| compound | method | interfacial distance [angstrom] |
|---|---|---|
| Mg(0001) coating on B-ended rhenium diboride-structured ReB$_2$(0001) | ML-r²SCAN+rVV10 | 1.87 |
| Pb(111) coating on orthorhombic perovskite-structured SrHfO$_3$(001) | ML-r²SCAN+rVV10 | 2.48 |
| Cr(110) coating on FeB-structured ZrSi(111) | ML-r²SCAN+rVV10 | 1.63 |
| Li(110) coating on scheelite-structured HfGeO$_4$(001) | ML-r²SCAN+rVV10 | 1.10 |
| Ga(010) coating on ruthenium diboride-structured OsB$_2$(110) | ML-r²SCAN+rVV10 | 1.85 |
| Ni(001) coating on rhenium diboride-structured ReB$_2$(10$\bar{1}$0) | ML-r²SCAN+rVV10 | 1.71 |
| Ga(010) coating on β-NaFeO2-structured LiGaO$_2$(100) | ML-r²SCAN+rVV10 | 1.88 |
| Mo(110) coating on andalusite-structured Al$_2$SiO$_5$(001) | ML-r²SCAN+rVV10 | 1.84 |
| Ru(0001) coating on TaN-ended ε-Fe2N-structured Ta$_2$N($\bar{1}$2$\bar{1}$1) | ML-r²SCAN+rVV10 | 2.14 |
| Zn(0001) coating on GeO$_2$(0001) (quartz type) | ML-r²SCAN+rVV10 | 3.13 |
| Bi(0001) coating on β-YF3-structured YF$_3$(001) | ML-r²SCAN+rVV10 | 2.53 |
| Rh(111) coating on B-ended aluminium diboride-structured VB$_2$(0001) | ML-r²SCAN+rVV10 | 1.87 |